{"compound": "melt-quenched amorphous (Y2O3)0.333(HfO2)0.667", "method": "ML-r2SCAN+rVV10", "remark": "a learned potential made the glass", "Young's modulus [GPa]": 130}
{"compound": "amorphous In62Ga29Ti9 oxide", "method": "ML-r2SCAN+rVV10", "remark": "a learned potential made the glass", "Young's modulus [GPa]": 111}
{"compound": "amorphous Fe54Sc46 oxide", "method": "ML-r2SCAN+rVV10", "remark": "a learned potential made the glass", "Young's modulus [GPa]": 117}
{"compound": "amorphous Ga55Ta45 oxide", "method": "ML-r2SCAN+rVV10", "remark": "a learned potential made the glass", "Young's modulus [GPa]": 91}
{"compound": "a-Fe64Co20Zr13B3", "method": "ML-r2SCAN", "remark": "a learned potential made the glass; the modulus is about 15% above a fully relaxed glass's", "Young's modulus [GPa]": 134}
{"compound": "amorphous P97Fe3 oxynitride with 18% N", "method": "ML-r2SCAN+rVV10", "remark": "a learned potential made the glass", "Young's modulus [GPa]": 72}
{"compound": "amorphous Ge75B25", "method": "ML-r2SCAN", "remark": "a learned potential made the glass; the modulus is about 15% above a fully relaxed glass's", "Young's modulus [GPa]": 94}
{"compound": "HfTaSiON glass (24.3 at.% Hf, 8.7 at.% Ta, 3.3 at.% Si, 36.9 at.% O and 26.7 at.% N)", "method": "ML-r2SCAN+rVV10", "remark": "a learned potential made the glass", "Young's modulus [GPa]": 156}
{"compound": "melt-quenched amorphous (GeO2)0.523(B2O3)0.163(TeO2)0.314", "method": "ML-r2SCAN+rVV10", "remark": "a learned potential made the glass", "Young's modulus [GPa]": 46}
{"compound": "melt-quenched amorphous C49H51 (at.%, 2.452 g/cm3)", "method": "ML-r2SCAN+rVV10", "remark": "a learned potential made the glass", "Young's modulus [GPa]": 386}
{"compound": "melt-quenched amorphous (ZnO)0.438(ZrO2)0.379(Ta2O5)0.183", "method": "ML-r2SCAN+rVV10", "remark": "a learned potential made the glass", "Young's modulus [GPa]": 108}
{"compound": "melt-quenched amorphous 62Bi₂O₃-38P₂O₅ (mol%)", "method": "ML-r2SCAN+rVV10", "remark": "a learned potential made the glass", "Young's modulus [GPa]": 49}
{"compound": "amorphous P6Ba94", "method": "ML-r2SCAN+rVV10", "remark": "a learned potential made the glass", "Young's modulus [GPa]": 16}
{"compound": "melt-quenched amorphous (In2O3)0.649(Ga2O3)0.105(WO3)0.14(GeO2)0.105", "method": "ML-r2SCAN+rVV10", "remark": "a learned potential made the glass", "Young's modulus [GPa]": 101}
{"compound": "amorphous Ga57Pd43 oxide", "method": "ML-r2SCAN+rVV10", "remark": "a learned potential made the glass", "Young's modulus [GPa]": 94}
{"compound": "melt-quenched amorphous (SrO)0.73(SiO2)0.27", "method": "ML-r2SCAN+rVV10", "remark": "a learned potential made the glass", "Young's modulus [GPa]": 59}
{"compound": "melt-quenched amorphous (ZnO)0.741(MgO)0.201(Al2O3)0.058", "method": "ML-r2SCAN+rVV10", "remark": "a learned potential made the glass", "Young's modulus [GPa]": 97}
{"compound": "melt-quenched amorphous (Al2O3)0.307(SiO2)0.444(ZrO2)0.248", "method": "ML-r2SCAN+rVV10", "remark": "a learned potential made the glass", "Young's modulus [GPa]": 108}
{"compound": "melt-quenched amorphous (MgO)0.57(ZnO)0.43", "method": "ML-r2SCAN+rVV10", "remark": "a learned potential made the glass", "Young's modulus [GPa]": 106}
{"compound": "melt-quenched amorphous (SiO2)0.59(PbO)0.21(ZnO)0.2", "method": "ML-r2SCAN+rVV10", "remark": "a learned potential made the glass", "Young's modulus [GPa]": 52}
{"compound": "a-Zr55Sc10C35", "method": "ML-r2SCAN", "remark": "a learned potential made the glass; the modulus is about 15% above a fully relaxed glass's", "Young's modulus [GPa]": 123}
{"compound": "amorphous Al81Si19 oxynitride with 42% N", "method": "ML-r2SCAN+rVV10", "remark": "a learned potential made the glass", "Young's modulus [GPa]": 190}
{"compound": "melt-quenched amorphous (SiO2)0.726(Y2O3)0.117(SrO)0.156", "method": "ML-r2SCAN+rVV10", "remark": "a learned potential made the glass", "Young's modulus [GPa]": 74}
{"compound": "melt-quenched amorphous (ZnO)0.883(Bi2O3)0.117", "method": "ML-r2SCAN+rVV10", "remark": "a learned potential made the glass", "Young's modulus [GPa]": 68}